Approximate values from a learned model for materials that may not exist:

When Sr₆Ag₆BiAs₃Pd₃ in Cm is calculated with ML-r²SCAN+rVV10, the interband contribution to ε_2 at 1.5 eV is 11.

When Cs2BaW2O8 in C2/c is calculated with ML-r²SCAN, the integrated molar absorption coefficient of the strongest IR band is 1495 km/mol.

We ran ML-r²SCAN+rVV10 on SrAgAs in P6₃/mmc (at 300 kelvin) and found that its volumetric specific heat at constant volume is 1.6 MJ/(m³ K).

When CsYbCoO3 in Cmcm is calculated with ML-r²SCAN+U shifted to the HSE06 gap, the Abbe's number is 22.